Estimated by a model fitted to DFT

The I(O)-Ba(Zr) associate in m-zirconium dioxide was studied in surrogate hybrid DFT (HSE06), where its E_bind (neutral pair from neutral constituents, positive means attraction) equals 4.23 eV. Within estimated hybrid DFT (HSE06), Al on Hf's site next to interstitial vanadium (V, which isn't a vacancy) in HfO2 (space group Pca21) is found to have an E_bind (E_F at the CBM, positive means attraction) of 0 eV. The Se(O)-Be(Al) associate in alpha-aluminum oxide was studied in estimated hybrid DFT (HSE06) (remark: shallow levels aren't counted), where its transition level ε(4+/3+) measured down from the CBM equals 7.85 eV. Within surrogate hybrid DFT (HSE06), the vanadium interstitial complexed with substitutional gallium in silicon is found to have an E_bind (neutral pair from neutral constituents, positive means attraction) of 1.64 eV. The N(Si)-Ca(Si) associate in 4H-silicon carbide was studied in ML-predicted hybrid DFT (HSE06), where its E_bind (neutral pair from neutral constituents, positive means attraction) equals 2.77 eV. The Ta(Ga)-In(Ga) associate in gallium(III) nitride was studied in ML-hybrid DFT (HSE06) (remark: shallow levels aren't counted), where its transition level ε(2+/+) measured from the VBM equals 2.5 eV. The La(Ti)-B(Ti) associate in rutile (titania) was studied in ML-predicted hybrid DFT (HSE06), where its E_bind (neutral pair from neutral constituents, positive means attraction) equals 1.31 eV. Within ML-estimated hybrid DFT (HSE06), As on N's site next to Ge on Al's site in wurtzite AlN (space group P63mc) is found to have an E_bind (As(N)^0 + Ge(Al)^+ → (As(N)-Ge(Al))^+, positive means attraction) of 0.43 eV.